Approximate values: calculated results with some random noise added.

For Te replacing Ge or Si at the interface between Ge and the Si(110) substrate (0.8×10¹⁴ per cm²), the approximate r2SCAN E(impurity at interface) − E(impurity in bulk Si) is about -0.21 eV.
The approximate HSE06 segregation energy E<sub>seg</sub> from the InP interior for Fe in place of Ga or In at the interface of In0.5Ga0.5As on InP(001) (1.43×10¹⁴ per cm²) is -0.05 eV.
For Sc in place of Ga or In at the interface of In0.25Ga0.75As on GaAs(001) (0.78×10¹⁴ per cm²), approximate r2SCAN gives the segregation energy E<sub>seg</sub> from the In<sub>0.25</sub>Ga<sub>0.75</sub>As interior as about 0.04 eV.
The approximate HSE06 functional places the segregation energy E<sub>seg</sub> from the GaAs interior for the Li interstitial at the interface between GaAs and the Ge(001) substrate (1.55×10¹⁴ per cm²) at about -0.25 eV.
Checked the approximate HSE06 segregation energy E<sub>seg</sub> from the In<sub>0.5</sub>Ga<sub>0.5</sub>As interior for substitutional Ge on the Al, Ga or In site at the In<sub>0.5</sub>Al<sub>0.5</sub>As/In<sub>0.5</sub>Ga<sub>0.5</sub>As(001) heterointerface (1.44×10¹⁴ per cm²) and got about -0.05 eV.
[approximate r2SCAN] The segregation energy E<sub>seg</sub> from the GaN interior for AlN on GaN(0001) with Cl incorporated interstitially at the interface (2.85×10¹⁴ per cm²) is about -0.16 eV.
The approximate HSE06 prediction for the segregation energy E<sub>seg</sub> from the Si<sub>0.75</sub>Ge<sub>0.25</sub> interior of the Si<sub>0.75</sub>Ge<sub>0.25</sub>/Si(110) heterojunction with N on an interfacial Ge or Si site (1.19×10¹⁴ per cm²) (remark: another sort of site lies lower; the alloy is an ordered stand-in) is about 0.06 eV.
The approximate HSE06 prediction for the segregation energy E<sub>seg</sub> from the In<sub>0.5</sub>Al<sub>0.5</sub>As interior of interfacial As-site P in the In<sub>0.5</sub>Al<sub>0.5</sub>As/In<sub>0.5</sub>Ga<sub>0.5</sub>As(001) heterostructure (1.44×10¹⁴ per cm²) is 0.00 eV.
Applied to Te in place of Ge at the interface of GaAs on Ge(001) (1.55×10¹⁴ per cm²), approximate r2SCAN gives the E(impurity at interface) − E(impurity in bulk Ge) as -0.14 eV.
For the segregation energy E<sub>seg</sub> from the In<sub>0.5</sub>Ga<sub>0.5</sub>As interior for Sn_Ga or Sn_In at the In<sub>0.5</sub>Ga<sub>0.5</sub>As/InP(001) interface (1.43×10¹⁴ per cm²), the approximate HSE06 value is 0.0 eV.
Using approximate r2SCAN, we find that the E(impurity at interface) − E(impurity in bulk Ge) for O as an interstitial at the interface of GaAs on Ge(110) (1.46×10¹⁴ per cm²) is -0.18 eV.
According to approximate HSE06, the E(impurity at interface) − E(impurity in bulk Si) for interstitial fluorine at the interface of germanium grown on (111)-oriented silicon (1.95×10¹⁴ per cm²) (remark: another sort of site lies lower) equals 0.1 eV.
[approximate r2SCAN] The segregation energy E<sub>seg</sub> from the In<sub>0.5</sub>Ga<sub>0.5</sub>As interior for Sb_As or Sb_P at the In<sub>0.5</sub>Ga<sub>0.5</sub>As/InP(001) interface (0.72×10¹⁴ per cm²) is 0.05 eV.
